# A fitted model's guesses for real and hypothetical materials

We ran ML-r²SCAN on MgZrIrPd (P-3) and found that its shear modulus is 42.8 GPa.
When amorphous Sr0.39Si0.36Sc0.25O1.485 is calculated with ML-r²SCAN (remark: a learned potential made the glass), the estimated gap with tail states is 4.27 eV.
When the (111) surface of Lu2Sc4Zn2NiO12 (Fd-3m) is calculated with ML-r²SCAN, the surface energy is 1.53 J/m2.
We ran ML-r2SCAN+rVV10 on a (01-12) slab of Mn3GeBr8 (R-3m) and found that its ionization energy is 6.27 eV.
When Mg3Zn5 (Cmmm) is calculated with ML-r²SCAN, the shear modulus is 23.9 GPa.
We ran ML-r2SCAN+rVV10 with HSE06 band edges on the MgAl2O4(001)–Cu3Au(111) interface and found that its electron barrier is 3.50 eV.
We ran ML-HSE06 on a learned potential's paths on vacancy-mediated O self-diffusion in Rb8Li4Pu2Mn3O18 (P-1) (ion charge: -2, path: the easiest) and found that its migration barrier is 0.81 eV.
When Nb on Zr's site in Hf3ZrS8 (R-3m) is calculated with ML-HSE06 (remark: further charges may be stable), the transition level above valence band (+1/0) is 1.08 eV.
We ran ML-r2SCAN+rVV10 with HSE06 band edges on hexagonal MoSe2(0001)/rhombohedral LiRhO2(10-14) and found that its valence offset (film less substrate) is 0.27 eV.
We ran ML-r²SCAN on La4InGe (C2/c) and found that its mean linear thermal expansion at 300 K is 12.4 ppm/K.
We ran ML-r2SCAN+rVV10 with HSE06 band edges on the Ta2Se/single-layer MoS2 junction (remark: this method failed a lab check) and found that its electron barrier is 0.15 eV.
We ran ML-HSE06 + SOC on a Ga0.5Al0.5Sb/Ga0.75In0.25Sb heterostructure, (001) orientation, at the in-plane lattice constant of InAs (remark: this method failed a lab check) and found that its electron barrier from the first layer into the second is -0.47 eV.